Learned estimates of DFT results for real and hypothetical materials (not calculations)

ZnPdIn4 (#189); ML-r²SCAN; spectral width of the hyperbolic regime 0.000 eV
La4CdOS2 (#10); ML-r2SCAN+rVV10; average volume per atom 25.2 Å³/atom